Ca3CuNi4O15Sr3 (C2) / ML-DFT (r2SCAN) / predicted E_gap: 0.49 eV
Ir3Nb2Ru (C2/m) / ML-DFT (r2SCAN) / predicted E_gap: 0.00 eV